Compound; Symmetry; System; Theory; Surface energy [J/m²]
ZnAuGa2Al2; P4mm; (102) surface; ML-DFT (r2SCAN); 0.90
(110)-oriented SrLa2CoO6 surface; Pna21, orthorhombic; -; ML-r2SCAN+U; 0.91
(001)-oriented Sr8Pd23TaS32 surface; Imm2, orthorhombic; -; ML-DFT (r2SCAN); 0.87
(11-1)-oriented Li2ZrGeTe4 surface; P2/c, monoclinic; -; ML-r2SCAN+rVV10; 0.39